Neural-network predictions for real and hypothetical materials:

ML-r²SCAN+rVV10 predicts that Cu<sub>3</sub>NiH<sub>3</sub>Pd<sub>3</sub> in P-62m, #189 has a modulus of rigidity (G) of 52 GPa. ML-r2SCAN gives AcPtZn<sub>3</sub> in Fm-3m, #225 a modulus of rigidity (G) of 27 GPa.